At the ML-r²SCAN level, BaZn9In2 [R-3m] shows a density of 7.10 g/cm³.